Machine-learning estimates, not calculations

| formula | functional | remark | result |
|---|---|---|---|
| I4/m Hf5Te4(110) on R-3m RbHoO2(0001) | estimated r2SCAN+rVV10 | this method failed a lab check: work of separation | work of interfacial separation 0.21 J/m2 |
| trigonal SrMg2N2(0001) on a hexagonal CdSe(10-10) substrate | estimated r2SCAN+rVV10 | - | work of interfacial separation 0.73 J/m2 |
| α-Tl(0001) on a cubic CdTe(111)B substrate | estimated r2SCAN+rVV10 | this method failed a lab check: work of separation | work of interfacial separation 0.65 J/m2 |
| orthorhombic Pd2B(010) on a cubic BaSnO3(100) substrate | estimated r2SCAN+rVV10 | this method failed a lab check: work of separation | work of interfacial separation 1.45 J/m2 |
| tetragonal Cs2HgO2(101) on a SnSe(100) (Pnma) substrate | estimated r2SCAN+rVV10 | - | work of interfacial separation 0.23 J/m2 |
| Cr(110) on TaSi2(11−21) (C40 structure) | estimated r2SCAN+rVV10 | this method has passed no lab check, and failed one on pairs that react | work of separation (WoS) 4.24 J/m2 |
| rhombohedral Ba3As2O8(0001) on a rhombohedral Ga2O3(0001) substrate | estimated r2SCAN+rVV10 | - | work of interfacial separation 1.3 J/m2 |
| hexagonal TaB2(10-12) on a TiSi2(111) (Fddd) substrate | estimated r2SCAN+rVV10 | - | work of interfacial separation 3.11 J/m2 |